# ML estimates for known or invented materials (not first-principles results)

Task: estimate the ML-r²SCAN+rVV10 result for S12H32N2O20P4Sn6 [P-1].
Answer: elastic shear modulus 10.4 GPa

Q: What does ML-r²SCAN+rVV10 give for Nb(110) on a Mo-terminated MoB2(0001) (rhombohedral MoB2 structure) substrate (remark: this method failed a lab check)?
A: The work of interfacial separation per unit area is 5.12 J/m².